Machine-learning estimates, not calculations

[ML-predicted DFT-HSE06] silicon-I, Pd(Si)-Ag(Si) complex: E_bind for Ag(Si)⁰ + Pd(Si)⁺ → (Ag(Si)-Pd(Si))⁺ (energy released on pairing) = 1.55 eV
[ML-DFT-HSE06] 2H-WSe2 (P63/mmc), Si on W's site next to interstitial Cl: E_bind for Si(W)⁻ + Clᵢ⁺ → (Si(W)-Clᵢ)⁰ (energy released on pairing) = 1.1 eV
[ML-predicted DFT-r2SCAN] bulk 2H-molybdenum disulphide, scandium interstitial migration, charge state +3: migration barrier = 1.31 eV
[surrogate DFT-r2SCAN] monoclinic zirconium dioxide, molybdenum interstitial migration, charge state +3: migration barrier = 2.49 eV